Estimated by a model fitted to DFT

| Formula | Space group | Case | Method | Result |
|---|---|---|---|---|
| hexagonal La2O3 | - | H interstitial beside substitutional Ga on the La sublattice | surrogate HSE06 | binding energy of the neutral pair 1.01 eV |
| m-HfO2 | - | F interstitial immediately neighbouring an interstitial Li atom | estimated HSE06 | binding energy (positive if they attract) (F_i(-1) + Li_i(-1) → F_i–Li_i(-2)) 0.16 eV |
| zircon, ZrSiO4 | - | first-neighbour pair formed by La substituting for Si and the Cu-on-Si substitution | ML-estimated HSE06 | complex binding energy for total charge 0 0.84 eV |
| h-BN | P63/mmc | 1NN complex of Si at a site normally held by B with a single N atom replacing B | estimated HSE06 | fixed-charge binding energy for N_B(0) + Si_B(0) → N_B–Si_B(0) 1.08 eV |
| diamond cubic Si | Fd-3m | interstitial Na next to interstitial vanadium (V, which isn't a vacancy) | estimated HSE06 hybrid DFT | E_bind for (Naᵢ–vanadiumᵢ) (q = +1) from Naᵢ (q = +1) + vanadiumᵢ (q = 0) (positive means attraction) 0.34 eV |
| SiGe, ordered as zinc blende (the real alloy is random) | - | complex of germanium in place of one silicon atom and a missing silicon atom | ML-estimated HSE06 | complex binding energy for total charge 0 0.21 eV |
| zinc-blende CdTe | - | Be_Cd-Sr_Cd pair | estimated HSE06 | neutral binding energy 0.21 eV |
| 4H-SiC | P63mc | substitutional Ti on the C site next to Ti at a site normally held by Si | surrogate HSE06 | binding energy associated with Ti_C(+1) + Ti_Si(0) → Ti_C–Ti_Si(+1) 0.7 eV |
| fluorite CeO2 | - | one Na atom in an interstitial position and a single Zn atom replacing Ce on neighbouring sites | ML-estimated HSE06 | charge-neutral pair binding energy 3.5 eV |
| zinc-blende GaAs | - | interstitial vanadium atom complexed with a Te-on-As substitution | estimated HSE06 | E_b ((Te(As)–vanadium(i))× from Te(As)• + vanadium(i)× + e⁻, isolated defects minus complex) 0.23 eV |
| wurtzite AlN | P63mc | substitutional Sc on the Al site in the first coordination shell of La on the Al sublattice | ML-estimated HSE06 | binding energy at E_F = mid-gap 0 eV |
| alpha-quartz SiO2 | P3221 | Se-on-O substitution as a nearest neighbour of one F atom in place of a host O atom | ML-estimated HSE06 | stabilization energy of the pair in F_O(+1) + Se_O(+1) → F_O–Se_O(+2) -0.42 eV |
| litharge-type SnO | - | first-neighbour pair formed by one Ga atom in place of a host Sn atom and a single La atom replacing Sn | ML-predicted HSE06 | complex binding energy for total charge -2 0.03 eV |
| monoclinic ZrO2 | P21/c | W substituting for Zr directly beside Y substituting for Zr | estimated HSE06 | pair binding energy for a Fermi level at the conduction band's bottom -0.12 eV |
| rhombohedral LaAlO3 | - | Ca on the Al site paired with Cd replacing a La atom | ML-predicted HSE06 | binding energy (positive if they attract) (Ca_Al(-1) + Cd_La(0) → Ca_Al–Cd_La(-1)) 0.66 eV |
| bixbyite In2O3 | - | bromine in place of one oxygen atom paired with an O_i interstitial | ML-predicted HSE06 | charge-neutral pair binding energy 0.45 eV |
| monoclinic Ga2O3 | - | interstitial Li beside substitutional Sn on the Ga sublattice | surrogate HSE06 | binding energy (attraction positive) for Sn_Ga(+1) + Li_i(+1) → Sn_Ga–Li_i(+2) -0.39 eV |
| MgO | Fm-3m | Ca on Mg's site next to interstitial Fe | ML-estimated HSE06 | binding energy evaluated at mid-gap 0.09 eV |
| zinc-blende ZnS | - | C in place of one Zn atom next to a V_S vacancy | surrogate HSE06 | Fermi-level-dependent binding energy at the valence band's top -0.74 eV |
| anatase TiO2 | - | In at a site normally held by Ti and N substituting for O on neighbouring sites | ML-predicted HSE06 | neutral binding energy 1.38 eV |
| InGaZnO4 | P2/m | extra Cr atom between lattice sites and a single Mg atom replacing Zn on neighbouring sites, an ordered alloy | ML-estimated HSE06 | charge-conserving binding energy for Mg_Zn(0) + Cr_i(+4) → Mg_Zn–Cr_i(+4) -0.11 eV |
| θ-Al2O3 | - | selenium on the oxygen site paired with an Y_Al substitution | surrogate HSE06 | binding energy (positive if they attract) (Se_O(+2) + Y_Al(+1) → Se_O–Y_Al(+3)) 0.79 eV |
| wurtzite ZnO | - | interstitial Mn atom immediately neighbouring substitutional Al on the Zn site | surrogate HSE06 | binding energy (positive if they attract) (between neutral defects) 0.03 eV |
| wurtzite GaN | P63mc | complex of hafnium substituting for gallium and a gallium vacancy | ML-HSE06 | complex binding energy with E_F at the conduction band's bottom 1.88 eV |
| sinoite (Si2N2O) | - | 1NN complex of I on the N sublattice with W substituting for Si | ML-estimated HSE06 | binding energy (positive if they attract) (I_N(+2) + W_Si(+1) → I_N–W_Si(+3)) -0.79 eV |
| diamond | - | complex of Br replacing a C atom and a Li interstitial | ML-estimated HSE06 | pair binding energy (Br_C(-1) + Li_i(+1) → Br_C–Li_i(0)) 3.35 eV |
| zinc-blende InP | - | La on In's site next to Se on P's site | ML-predicted HSE06 | association energy for La_In(0) + Se_P(+1) → La_In–Se_P(+1) 0.08 eV |
| HfSiO4 | I41/amd | O occupying one Si site immediately neighbouring a single In atom replacing Hf | ML-HSE06 | pair binding energy at total charge -5 -0.99 eV |
| bulk 2H-MoS2 | - | nearest-neighbor pair of interstitial Li and Mg in place of one Mo atom | ML-predicted HSE06 | complex binding energy for total charge 0 0.64 eV |
| wurtzite BeO | P63mc | complex of In at a Be site and Mg at a Be site | ML-predicted HSE06 | binding energy (positive if they attract) (Fermi level at the valence band's top) -0.4 eV |
| HfZrO4 | Pc | Mn_Hf substitution paired with a Sb_Hf substitution, an ordered alloy | ML-estimated HSE06 | association energy for Mn_Hf(-1) + Sb_Hf(+1) → Mn_Hf–Sb_Hf(0) 0.29 eV |